# Neural-network predictions for real and hypothetical materials

| Formula | Symmetry | Case | Method | Remark | Result |
|---|---|---|---|---|---|
| Sc4RhAg2Sn | R-3m | - | ML-r2SCAN meta-GGA | - | modulus of elasticity in shear 33.2 GPa |
| monoclinic Nd2 O11 Te4 | C2/c, monoclinic | - | ML-r2SCAN meta-GGA | - | modulus of elasticity in shear 35.2 GPa |
| monolayer PtS2/Mg(10-10) interface | - | - | ML-r²SCAN+rVV10 with HSE06 band edges | this method failed a lab check | ΦBn 1.13 eV |
| orthorhombic C3 Ca2 Mg1 O9 | Pnma, orthorhombic | - | ML-HSE06 hybrid DFT | - | electronic part of the relative permittivity (εel) 2.51 |
| monoclinic Hf1 Na2 O3 | C2/m, monoclinic | - | ML-r2SCAN meta-GGA | - | r2SCAN electronic dielectric constant 3.28 |
| interface between Ta(110) and Mo2N(100) | - | - | ML-r²SCAN+rVV10 | this method failed a lab check | interfacial work of separation 4.57 J m⁻² |
| BaAl2Se4 | I-4 | (110) surface | ML-r²SCAN+rVV10 | - | ionization potential (IP) 5.44 eV |
| tetragonal Al1 La4 Mg5 Pd38 | P4/mmm, tetragonal | - | ML-r2SCAN meta-GGA | - | incompressibility 141 GPa |
| monoclinic Ca2 O2 S2 Sn1 | C2/m, monoclinic | vacancy on the O sublattice (V_O) | ML-HSE06 hybrid DFT | further charges may be stable | (+/0) defect level above the top of the valence band 1.61 eV |
| tetragonal Ni7 P8 Ta33 | I422, tetragonal | neutral vacancy on the Ta sublattice (V_Ta), Ta-rich | ML-r2SCAN meta-GGA | - | defect formation energy 0.76 eV |
| monoclinic As3 Cu4 F17 Mo1 O3 | C2/c, monoclinic | - | ML-r²SCAN+U | - | CBM effective mass 19.9 m_e |
| Li2VF5 | Cmc21 | (150) surface, from the bulk band edges | ML-r²SCAN+U | - | ionization potential (IP) 6.11 eV |
| rhombohedral La6 Mo1 O12 | R-3, rhombohedral | Mg-on-La substitution (Mg_La), at the chemical potential limit most favorable to the defect | ML-r²SCAN with HSE06 band edges | further charges may be stable | formation energy with the Fermi level at midgap 1.53 eV |
| NaBr(100) on Lu2Si2O7(110) | - | - | ML-r²SCAN+rVV10 with HSE06 band edges | - | valence band offset ΔEv (positive if lower in the substrate) 0.90 eV |
| PtGa | P63/mmc | (11-20) surface | ML-RPBE | - | work function φ 4.46 eV |
| tetragonal In6 Sc5 Y1 | P4/mmm, tetragonal | (216) surface | ML-r2SCAN meta-GGA | - | work function φ 3.76 eV |
| amorphous Ga8La10Se82 | - | - | ML-r²SCAN+rVV10 | a learned potential made the glass | formation energy E_f -0.36 eV per atom |
| InSe(0001) (P-6m2) on PbSe(110) | - | - | ML-r²SCAN+rVV10 with HSE06 band edges | - | valence band offset ΔEv (positive if lower in the substrate) -0.96 eV |
| interface between Ni(111) and Ca-terminated CaZrO3(010) | - | - | ML-r²SCAN+rVV10 with HSE06 band edges | - | ΦBn 2.15 eV |
| monoclinic Cd1 F6 Hg1 K2 | P21/c, monoclinic | (011) surface | ML-r²SCAN+rVV10 | - | surface energy 0.53 J m⁻² |
| amorphous Ta42Al38Si20 oxide | - | - | ML-r2SCAN meta-GGA | a learned potential made the glass | predicted band gap Eg including band-tail states 3.76 eV |
| monoclinic Fe6 In3 Mg1 N3 O19 | Pc, monoclinic | - | ML-r²SCAN+U and HSE06 | - | electronic part of the relative permittivity (εel) 4.36 |
| Mg2Zn4AgGeTe8 | P-1 | Ge vacancy, in the growth that favours it most | ML-r²SCAN+rVV10 with HSE06 band edges | further charges may be stable | formation energy with the Fermi level at midgap 1.04 eV |
| orthorhombic Os1 Si1 Ta1 | Pnma, orthorhombic | (101) surface | ML-r²SCAN+rVV10 | - | surface energy 2.88 J m⁻² |
| interface between TiN(001) and BaO(110) | - | - | ML-r²SCAN+rVV10 with HSE06 band edges | - | ΦBn -0.05 eV |
| amorphous Sn90Zn6Al4 oxide | - | - | ML-r²SCAN+rVV10 | a learned potential made the glass | tensile modulus 129 GPa |
| monoclinic Co1 Mn2 Zn9 | C2/m, monoclinic | - | ML-r2SCAN meta-GGA | - | E_form -0.04 eV per atom |
| bcc In | - | dilute solid solution of tin | ML-r2SCAN meta-GGA | - | solution enthalpy referenced to the pure solute element 0.41 eV |
| amorphous Si0.59La0.36Ta0.05O1.845 | - | - | an ML model of a learned potential | - | mass density 4.14 g/cc |
| triclinic Fe1 O11 Pb10 | P-1, triclinic | - | ML-r²SCAN+U | - | mh* 7.7 m_e |
| amorphous Zr0.46Hf0.27Ta0.21Si0.06O2.105 | - | - | ML-r2SCAN meta-GGA | a learned potential made the glass | total dielectric constant (electronic + ionic) 19.8 |
| β-Al0.75In0.5Ga0.75O3/β-AlIn0.5Ga0.5O3 interface on a (001) β-Al0.75Ga1.25O3 substrate | - | - | an ML model of a dielectric-dependent hybrid with spin–orbit coupling | this method failed a lab check | conduction band offset ΔEc (positive if lower in the first layer) 0.09 eV |